Estimates, from a fitted model

# ML-estimated average atomic volume [Å³]; ML-estimated formation enthalpy [eV atom⁻¹]; ML-estimated melting point [K]; ML-estimated compression modulus [GPa]
Tb0.25Dy0.75TiGe: 20.6 -0.77 2068 88
Rb3Nb6OBr17: 28.2 -1.4 885 20.1
Ce5B6Os2: 15.71 -0.59 1914 138
PrBSe3: 23.1 -1.2 1306 53
La3BMoO9 [P6_3, no. 173]: 13.57 -3.2 1713 89
MgAu2C4N4: 17.76 0.18 639 19.8
BaBeFe2O5: 12.28 -2.3 1696 125
Fe5S5Cl: 17.64 -0.64 1272 48.6
DyAsS4: 23.4 -1.0 1186 43.2
Ba3Ta6In2H6O18: 12.78 -2.4 1343 90
C4H2.7F0.3O4Cl: 11.80 -0.50 385 10.6
Na3PrFe2O6: 12.65 -2.2 1517 103
LuTeO4 [P2_1/c, no. 14]: 12.74 -2.4 1692 128
YbTmCu2: 21.4 -0.26 1000 59
LiRb2Al3F12 [P2_1/m, no. 11]: 13.00 -3.7 977 49.9
Ga3Te2: 26.6 -0.35 825 37.1
CaPb: 30.0 -0.61 1266 34.5
PrP2H4C6O7 [C2/c, no. 15]: 12.27 -1.2 742 25.3
Ho2Ge5Au14: 17.91 -0.32 1102 125
Gd6Cd7: 26.3 -0.39 1303 51
La2Ga9NiGe2: 19.17 -0.48 1009 81
TaMnMo2O8: 11.43 -2.4 1613 174
K2S2NSe7 [P-1, no. 2]: 27.1 -0.31 539 15.7
HfGa4H6C4N2: 12.47 -0.23 858 31.5